Surrogate-model predictions

ML-r2SCAN+rVV10 predicts that P6/mmm ThNi2(0001) on Fm-3m Rb2S(111) (remark: this method failed a lab check: work of separation) has a work of interfacial separation of 0.65 J/m^2. ML-r2SCAN+rVV10 gives hexagonal AlN(10-10) on trigonal Mg4Nb2O9(0001) a work of interfacial separation of 2.12 J/m^2. ML-r2SCAN+rVV10 gives tetragonal InPS4(100) on monoclinic Ca3WO6(001) a work of interfacial separation of 0.44 J/m^2. ML-r2SCAN+rVV10 gives orthorhombic TaB(010) on cubic NiSi2(111) a work of interfacial separation of 4.41 J/m^2. ML-r2SCAN+rVV10 predicts that orthorhombic Zn2SnO4(100) [spinel (110)] on orthorhombic BaAu2P4(001) has a work of interfacial separation of 1.5 J/m^2. ML-r2SCAN+rVV10 predicts that cubic PaIr3(100) on tetragonal TaMoN(001) has a work of interfacial separation of 2.81 J/m^2. ML-r2SCAN+rVV10 gives orthorhombic CuSe2(101) on tetragonal TaMoN(001) a work of interfacial separation of 1.43 J/m^2. ML-r2SCAN+rVV10 gives Tl(0001) on MgTiO3(10−14) (ilmenite structure) (remark: this method failed a lab check: a work of adhesion's change between two substrates) a work of separation (WoS) of 0.51 J/m^2. ML-r2SCAN+rVV10 predicts that tetragonal Zr5Te4(110) on orthorhombic Ca2Si(001) (remark: this method failed a lab check: work of separation) has a work of interfacial separation of 1.33 J/m^2. ML-r2SCAN+rVV10 gives cubic ThN(110) on orthorhombic Nb2C(100) a work of interfacial separation of 4.25 J/m^2. ML-r2SCAN+rVV10 predicts that orthorhombic ZrSi2(010) on monoclinic Al2O3(100) (remark: this method failed a lab check: work of separation) has a work of interfacial separation of 0.95 J/m^2. ML-r2SCAN+rVV10 gives cubic AcH2(110) on cubic PbSe(110) (remark: this method failed a lab check: work of separation) a work of interfacial separation of 1.29 J/m^2. ML-r2SCAN+rVV10 gives Pm-3m MgAg(110) on Fm-3m Na2Se(111) (remark: this method failed a lab check: work of separation) a work of interfacial separation of 0.4 J/m^2. ML-r2SCAN+rVV10 predicts that the Al3Sc(111)/paratellurite-structured TeO2(101) interface (remark: this method failed a lab check: a work of adhesion's change between two substrates) has a work of separation (WoS) of 2.15 J/m^2. ML-r2SCAN+rVV10 gives Pm-3m HfRu(100) on Pbcn AlTaO4(010) (remark: this method failed a lab check: work of separation) a work of interfacial separation of 3.03 J/m^2. ML-r2SCAN+rVV10 predicts that tetragonal NbPd3(001) on tetragonal K2PtCl4(111) (remark: this method failed a lab check: work of separation) has a work of interfacial separation of 2.07 J/m^2. ML-r2SCAN+rVV10 predicts that R-3m RbHoS2(0001) on P63mc CuI(10-10) has a work of interfacial separation of 0.27 J/m^2. ML-r2SCAN+rVV10 gives the CoAl(110)/cuprite-structured Cu2O(111) interface (remark: this method failed a lab check: a work of adhesion's change between two substrates) a work of separation (WoS) of 2.4 J/m^2. ML-r2SCAN+rVV10 predicts that cubic ScSb(100) on tetragonal MnPt(001) has a work of interfacial separation of 3.14 J/m^2. ML-r2SCAN+rVV10 gives cubic Nb3Al2C(110) on monoclinic Cu2SiS3(010) (remark: this method failed a lab check: work of separation) a work of interfacial separation of 2.15 J/m^2. ML-r2SCAN+rVV10 predicts that P21/c SrBiO3(10-1) on F-43m AlSb(110) has a work of interfacial separation of 2.32 J/m^2. ML-r2SCAN+rVV10 predicts that cubic NaCl(110) on hexagonal YSF(10-10) has a work of interfacial separation of 0.57 J/m^2. ML-r2SCAN+rVV10 predicts that Pnnm FeP2(010) on Cmc21 SrBi2Ta2O9(100) has a work of interfacial separation of 1.46 J/m^2. ML-r2SCAN+rVV10 gives orthorhombic Ni2Si(001) on HfO2(011) [Pbca] (remark: this method failed a lab check: work of separation) a work of interfacial separation of 1.71 J/m^2.